Estimated by a model fitted to DFT

formula, system, method, energy released by the reaction Cd_Si(-1) + Hf_Si(0) → Cd_Si–Hf_Si(-1) [eV]
alpha-quartz SiO2, cadmium on the silicon site next to substitutional hafnium on the silicon sublattice, surrogate HSE06, 0.34